SrGa(AsO4)F2 in P21/c, (010) surface, from the bulk band edges by ML-r²SCAN+U -> ionization energy 8.04 eV
As1 Hf1 O6 Sb1 in P-31c, No. 163, (10-12) surface, from the bulk band edges by ML-r²SCAN -> ionization energy 6.08 eV